compound  space group  theory  result
TiYTeO₆  C2  ML-HSE06  birefringence magnitude 0.318
MgAg₂Sr₈  C2/m  ML-r²SCAN  imaginary part of the interband dielectric function at 3 eV 2.78